{"formula": "amorphous silicon lanthanum aluminum oxynitride (La/(Si+La+Al) = 0.15, Al/(Si+La+Al) = 0.12, N/(N+O) = 0.64)", "xc": "ML-r²SCAN+rVV10", "remark": "a learned potential made the glass", "density ρ [g cm⁻³]": 3.63}
{"formula": "amorphous As23Ag19Ge58", "xc": "ML-r²SCAN+rVV10", "remark": "a learned potential made the glass", "density ρ [g cm⁻³]": 6.12}
{"formula": "a-Ge0.45P0.08Se0.29S0.18", "xc": "ML-r²SCAN+rVV10", "remark": "a learned potential made the glass", "density ρ [g cm⁻³]": 4.21}
{"formula": "amorphous Ta60Y32Ti8 oxide", "xc": "ML-r²SCAN+rVV10", "remark": "a learned potential made the glass", "density ρ [g cm⁻³]": 6.96}